Estimates, from a fitted model

For each compound: ML-estimated volume per atom [Å³ per atom]; ML-estimated bulk modulus [GPa]
Sc₄GeO₇, 11.9 165
LiVH₂Cl₂O₉, 12.1 20.2
La₆S₄IN₃, 24 61
Mg₅ZrSb₁₄HO₂₈, 15.4 48.2
Al₃Ag₄PbClO₂, 17.4 74
Au₂P₆Na₃OF₁₄, 16.4 17.4
Rb₄Ta₂CoF₁₆, 16.4 26.8
P2H10Se4N2O, 14.2 12.3
Rb3Cd2Br7, 34 17.0
MgBi₄Pb₂S₉, 25 44.0
Na₈SiO₆, 13.5 55
La₅MgRe₃S₁₆, 22 74
O₀.₁₅Te₀.₈₅H₆C₂I₂, 17.3 8.9
Ag2SnF6, 14.9 41.0
SrS₀.₆O₀.₄, 23 65
NaF₂P₃SeCl₂O₄, 19.7 12.1
PbZn₀.₂₈₃Nb₀.₅₁₀₃V₀.₀₅₆₇Ti₀.₁₅O₃, 13.5 94
Sr₀.₃Ca₀.₇WO₄, 13.4 83
Ba₁.₈₄Ca₀.₁₆NdMg₃S₆.₈₅, 24 56
K₂Cu₃O(SeO₄)₃, 14.3 35.4
Na₄MnBr₆, 28 20.3
MgIn₂Ru, 18.6 100
KHTe₄O₄F₂, 18.2 29.3
Sr₃TiO₆, 14.1 119